Sb66S29Te5 glass by ML-r2SCAN+rVV10 (remark: a learned potential made the glass) => formation energy -0.02 eV/atom
amorphous Ta52Mo48 oxide by ML-r2SCAN+rVV10 (remark: a learned potential made the glass) => formation energy -2.67 eV/atom
amorphous Si91H5C4 at 2.339 g/cm³ by ML-r2SCAN+rVV10 (remark: a learned potential made the glass) => formation energy 0.27 eV/atom
amorphous Co49B37Sc14 by ML-r2SCAN (remark: a learned potential made the glass) => formation energy -0.20 eV/atom
79Bi2O3–21Ga2O3 glass (mol%) by ML-r2SCAN+rVV10 (remark: a learned potential made the glass) => formation energy -1.41 eV/atom
Co78B13Zr9 glass by ML-r2SCAN (remark: a learned potential made the glass) => formation energy -0.01 eV/atom
amorphous Si43B40C12H5 at 2.252 g/cm³ by ML-r2SCAN+rVV10 (remark: a learned potential made the glass) => formation energy 0.30 eV/atom
Si0.64La0.21B0.15O0.45N0.913 glass by ML-r2SCAN+rVV10 (remark: a learned potential made the glass) => formation energy -1.80 eV/atom